Co [P4$_{1}$32], copper dissolved at low concentration / ML-DFT (r2SCAN) / solution energy relative to the elemental solute 0.36 eV
Rb$_{2}$WO$_{4}$ [C2/m], Co$_\text{W}$, in the growth that favours it most / ML-r2SCAN with HSE06 band edges (remark: further charges may be stable) / energy of defect formation with the Fermi level at the gap centre 1.57 eV
Ga$_{0.875}$In$_{0.125}$As/Ga$_{0.9375}$Al$_{0.0625}$As heterostructure, strained to Zn$_{0.625}$Mg$_{0.375}$Se (001) / ML-HSE06 + spin-orbit coupling (remark: this method failed a lab check) / valence band offset E$_{v}$(In$_{0.125}$Ga$_{0.875}$As) − E$_{v}$(Al$_{0.0625}$Ga$_{0.9375}$As) 0.02 eV
ZnMoO4 [Cmcm], at 300 K / ML-DFT (r2SCAN) / κ$_{L}$ (isotopically pure) 4.0 W/(m K)
amorphous (Y$_{2}$O$_{3}$)$_{0.385}$(Ta$_{2}$O$_{5}$)$_{0.325}$(HfO$_{2}$)$_{0.188}$(BaO)$_{0.103}$ / ML-r2SCAN+rVV10 (remark: a learned potential made the glass) / Young modulus 104 GPa
Ti(0001) contact to 1L InSe / ML-r2SCAN+rVV10 / energy per unit area to separate the interface into unrelaxed slabs 5.13 J/m^2
Mn$_{2}$TeO$_{4}$ [Fddd] / ML-r2SCAN+U+rVV10 / bulk modulus 67 GPa
Sr$_{2}$NBr(0001)/CuBS$_{2}$(110) / ML-r2SCAN+rVV10 with HSE06 band edges / valence band offset E$_{v}$(Sr$_{2}$NBr) − E$_{v}$(CuBS$_{2}$) 0.16 eV
Y$_{5}$GaSe$_{5}$ [C2/m], (010)-oriented surface / ML-r2SCAN+rVV10 / workfunction 3.66 eV
Li$_{6}$CdCl$_{8}$ [P6$_{3}$] / ML-DFT (r2SCAN) / ion-clamped dielectric constant 2.71
TlAgCd$_{2}$S$_{4}$ [Pmn2$_{1}$] / ML-DFT (r2SCAN) / r2SCAN electronic dielectric constant 7.00
La$_{2}$ScVO$_{6}$ [P$\bar{1}$] / ML-DFT (r2SCAN) / electron effective mass m* 3.0 m_e
Ta$_{2}$Ni on GaSb(001) / ML-r2SCAN with HSE06 band edges (remark: this method failed a lab check) / electron injection barrier 0.47 eV
Pd(001)/CoSi$_{2}$(111) (fluorite type) interface / ML-r2SCAN+rVV10 (remark: this method failed a lab check) / interfacial work of separation 4.32 J/m^2
interface between HfIn and Al$_{2}$O$_{3}$ / ML-DFT (r2SCAN) (remark: a learned potential made the glass) / work per unit area to separate the interface without relaxation 1.06 J/m^2
Ca$_{4}$Nb$_{2}$O$_{9}$ [P2$_{1}$/c], Cl$_\text{O}$ / ML-hybrid DFT (HSE06) (remark: further charges may be stable) / transition level ε(0/+) measured from the VBM 4.34 eV
KMnSb [P6$_{3}$/mmc], (20$\bar{2}$3)-oriented surface / ML-DFT (r2SCAN) / surface formation energy 0.46 J/m^2
BaNd$_{12}$Zn$_{10}$Ag [P2$_{1}$], (10$\bar{2}$)-oriented surface / ML-DFT (r2SCAN) / workfunction 2.92 eV
Ca$_{5}$TeO$_{4}$ [I4/m], (100)-oriented surface / ML-DFT (r2SCAN) / IP 3.64 eV
Ba2RaMoO6 [I4/m] / ML-r2SCANh / ion-clamped dielectric constant 4.27
TaPt$_{3}$ on β-Ga$_{2}$O$_{3}$(001) / ML-r2SCAN with HSE06 band edges (remark: this method failed a lab check) / electron injection barrier 0.49 eV
Sr$_{2}$Cu$_{2}$ZnO$_{2}$Se$_{2}$ [I4/mmm], (112)-oriented surface, from the bulk band edges / ML-hybrid DFT (HSE06) / IP 4.26 eV
Mg2Nb15AgMo6Pd6 [Pmm2] / ML-DFT (r2SCAN) / shear modulus 65 GPa
LiCu$_{2}$ScTe$_{4}$ [I$\bar{4}$], (100)-oriented surface / ML-DFT (r2SCAN) / surface formation energy 0.30 J/m^2